Surrogate-model predictions

## film of monoclinic Ni3Sn4(001) on hexagonal Mg(0001)
surrogate r2SCAN+rVV10 results
work of separation: 1.62 J/m2

## film of tetragonal SrHCl(001) on hexagonal BN(0001)
surrogate r2SCAN+rVV10 results
work of separation: 0.22 J/m2

## film of tetragonal CrO2(110) on monoclinic Pt6Si5(001)
surrogate r2SCAN+rVV10 results
work of separation: 2.98 J/m2

## film of cubic Nb3Al2C(110) on hexagonal Tc(0001)
surrogate r2SCAN+rVV10 results
work of separation: 4.35 J/m2